According to ML-r²SCAN, an amorphous SiO2/HfO2 stack with a layer of beryllium oxide (remark: a learned potential made the glass; this method failed a lab check; the HfO2 is largely crystalline) has a threshold voltage shift ΔVth of 0.054 V. At the ML-r²SCAN level, a stack with a mixed oxide of vanadium (75%) and magnesium (25%) between amorphous SiO2 and amorphous HfO2 (remark: a learned potential made the glass; this method failed a lab check; the HfO2 is largely crystalline) shows a threshold voltage shift ΔVth of -0.198 V. According to ML-r²SCAN, amorphous SiO2/HfO2 with an oxide layer of 75% In and 25% Lu (remark: a learned potential made the glass; this method failed a lab check; the HfO2 is largely crystalline) has a threshold voltage shift ΔVth of -0.159 V. At the ML-r²SCAN level, amorphous SiO2/HfO2 with an oxide layer of 75% Po and 25% P (remark: a learned potential made the glass; this method failed a lab check; the HfO2 is largely crystalline) shows a threshold voltage shift ΔVth of -0.980 V. At the ML-r²SCAN level, the a-SiO2/a-HfO2 interface with TaO_x interlayer (Ta dose 10.9×10¹⁴ cm⁻²) (remark: a learned potential made the glass; this method failed a lab check; the HfO2 is largely crystalline) shows a threshold voltage shift ΔVth of -0.220 V. At the ML-r²SCAN level, amorphous SiO2/HfO2 with an oxide layer of 75% Dy and 25% Pm (remark: a learned potential made the glass; this method failed a lab check; the HfO2 is largely crystalline) shows a threshold voltage shift ΔVth of -0.430 V. According to ML-r²SCAN, a stack with a mixed oxide of aluminum (50%) and barium (50%) between amorphous SiO2 and amorphous HfO2 (remark: a learned potential made the glass; this method failed a lab check; the HfO2 is largely crystalline) has a threshold voltage shift ΔVth of -0.737 V. According to ML-r²SCAN, a stack with a mixed oxide of ytterbium (75%) and neodymium (25%) between amorphous SiO2 and amorphous HfO2 (remark: a learned potential made the glass; this method failed a lab check; the HfO2 is largely crystalline) has a threshold voltage shift ΔVth of -0.349 V. At the ML-r²SCAN level, a stack with a mixed oxide of polonium (75%) and molybdenum (25%) between amorphous SiO2 and amorphous HfO2 (remark: a learned potential made the glass; this method failed a lab check; the HfO2 is largely crystalline) shows a threshold voltage shift ΔVth of -0.862 V. According to ML-r²SCAN, amorphous SiO2/HfO2 with an oxide layer of 75% Sn and 25% Cs (remark: a learned potential made the glass; this method failed a lab check; the HfO2 is largely crystalline) has a threshold voltage shift ΔVth of -0.562 V. At the ML-r²SCAN level, a stack with a mixed oxide of lithium (75%) and titanium (25%) between amorphous SiO2 and amorphous HfO2 (remark: a learned potential made the glass; this method failed a lab check; the HfO2 is largely crystalline) shows a threshold voltage shift ΔVth of -0.780 V. According to ML-r²SCAN, a stack with a mixed oxide of germanium (50%) and thulium (50%) between amorphous SiO2 and amorphous HfO2 (remark: a learned potential made the glass; this method failed a lab check; the HfO2 is largely crystalline) has a threshold voltage shift ΔVth of -0.130 V. According to ML-r²SCAN, amorphous SiO2/HfO2 with an oxide layer of 75% Yb and 25% Sc (remark: a learned potential made the glass; this method failed a lab check; the HfO2 is largely crystalline) has a threshold voltage shift ΔVth of -0.225 V. At the ML-r²SCAN level, a stack with a mixed oxide of polonium (50%) and yttrium (50%) between amorphous SiO2 and amorphous HfO2 (remark: a learned potential made the glass; this method failed a lab check; the HfO2 is largely crystalline) shows a threshold voltage shift ΔVth of -0.736 V. At the ML-r²SCAN level, the a-SiO2/a-HfO2 interface with UO_x interlayer (U dose 3.6×10¹⁴ cm⁻²) (remark: a learned potential made the glass; this method failed a lab check; the HfO2 is largely crystalline) shows a threshold voltage shift ΔVth of -0.257 V. According to ML-r²SCAN, a stack with a mixed oxide of magnesium (75%) and tellurium (25%) between amorphous SiO2 and amorphous HfO2 (remark: a learned potential made the glass; this method failed a lab check; the HfO2 is largely crystalline) has a threshold voltage shift ΔVth of -0.400 V. According to ML-r²SCAN, amorphous SiO2/HfO2 with an oxide layer of 75% Ho and 25% Ga (remark: a learned potential made the glass; this method failed a lab check; the HfO2 is largely crystalline) has a threshold voltage shift ΔVth of -0.265 V. According to ML-r²SCAN, a stack with a mixed oxide of dysprosium (50%) and protactinium (50%) between amorphous SiO2 and amorphous HfO2 (remark: a learned potential made the glass; this method failed a lab check; the HfO2 is largely crystalline) has a threshold voltage shift ΔVth of -0.183 V. According to ML-r²SCAN, a stack with a mixed oxide of boron (50%) and vanadium (50%) between amorphous SiO2 and amorphous HfO2 (remark: a learned potential made the glass; this method failed a lab check; the HfO2 is largely crystalline) has a threshold voltage shift ΔVth of -0.195 V. At the ML-r²SCAN level, a stack with a mixed oxide of tantalum (75%) and carbon (25%) between amorphous SiO2 and amorphous HfO2 (remark: a learned potential made the glass; this method failed a lab check; the HfO2 is largely crystalline) shows a threshold voltage shift ΔVth of -0.316 V. At the ML-r²SCAN level, the a-SiO2/a-HfO2 interface with SnO_x interlayer (Sn dose 10.9×10¹⁴ cm⁻²) (remark: a learned potential made the glass; this method failed a lab check; the HfO2 is largely crystalline) shows a threshold voltage shift ΔVth of -0.016 V. At the ML-r²SCAN level, a stack with a mixed oxide of strontium (75%) and promethium (25%) between amorphous SiO2 and amorphous HfO2 (remark: a learned potential made the glass; this method failed a lab check; the HfO2 is largely crystalline) shows a threshold voltage shift ΔVth of -1.038 V. According to ML-r²SCAN, a stack with a mixed oxide of beryllium (50%) and praseodymium (50%) between amorphous SiO2 and amorphous HfO2 (remark: a learned potential made the glass; this method failed a lab check; the HfO2 is largely crystalline) has a threshold voltage shift ΔVth of -0.331 V.